# Approximate values from a learned model

According to ML-r²SCAN+rVV10, 1L α-In2Se3 (tetrahedral In down) in contact with AuAl2 (111) has a unrelaxed work of separation of 0.49 J/m².
According to ML-r²SCAN+rVV10, NiCu2GeP4 in P1 has a shear modulus of 58 GPa.